Machine-learning estimates, not calculations

P63/mcm Zr5Al3C(0001) on P63/mmc Mg(10-10) was studied in ML-r2SCAN+rVV10, where its work per unit area to separate the interface into two free surfaces equals 2.22 J/m².